# Properties predicted by machine learning for real and hypothetical materials (not calculations)

compound & theory & remark & result \\
\hline
orthorhombic Sr$_{2}$Ta$_{2}$O$_{7}$(010) on top of orthorhombic SrBi$_{2}$Ta$_{2}$O$_{9}$(100) & ML-r²SCAN+rVV10 with HSE06 band edges & - & valence band offset E$_{v}$(Sr$_{2}$Ta$_{2}$O$_{7}$) − E$_{v}$(SrBi$_{2}$Ta$_{2}$O$_{9}$) -0.22 eV \\
orthorhombic CaNb$_{2}$O$_{4}$(100) on top of rhombohedral NaYS$_{2}$(10$\bar{1}$4) & ML-r²SCAN+rVV10 with HSE06 band edges & - & valence band offset E$_{v}$(CaNb$_{2}$O$_{4}$) − E$_{v}$(NaYS$_{2}$) 2.51 eV \\
orthorhombic Ge$_{2}$ON$_{2}$(100) on top of hexagonal AlN(11$\bar{2}$0) & ML-r²SCAN+rVV10 with HSE06 band edges & - & valence band offset E$_{v}$(Ge$_{2}$ON$_{2}$) − E$_{v}$(AlN) -0.47 eV \\
orthorhombic FeP$_{2}$(101) on top of orthorhombic Rh$_{2}$S$_{3}$(100) & ML-r²SCAN+rVV10 with HSE06 band edges & - & valence band offset E$_{v}$(FeP$_{2}$) − E$_{v}$(Rh$_{2}$S$_{3}$) -0.28 eV \\
cubic Li$_{2}$S(111) on top of orthorhombic La$_{2}$TiO$_{5}$(100) & ML-r²SCAN+rVV10 with HSE06 band edges & - & valence band offset E$_{v}$(Li$_{2}$S) − E$_{v}$(La$_{2}$TiO$_{5}$) 1.23 eV \\
Pmn21 Cu3AsS4(110) on P-43m Cu3NbSe4(100) & ML-r²SCAN+rVV10 with HSE06 band edges & - & valence band offset E$_{v}$(Cu$_{3}$AsS$_{4}$) − E$_{v}$(Cu$_{3}$NbSe$_{4}$) 0.24 eV \\
hexagonal MgTe(10$\bar{1}$0) on top of trigonal CaMg$_{2}$Sb$_{2}$(0001) & ML-r²SCAN+rVV10 with HSE06 band edges & - & valence band offset E$_{v}$(MgTe) − E$_{v}$(CaMg$_{2}$Sb$_{2}$) -1.36 eV \\
orthorhombic RuAs$_{2}$(010) on top of rhombohedral RbTmO$_{2}$(10$\bar{1}$4) & ML-r²SCAN+rVV10 with HSE06 band edges & 4f levels left out & valence band offset E$_{v}$(RuAs$_{2}$) − E$_{v}$(RbTmO$_{2}$) 1.11 eV \\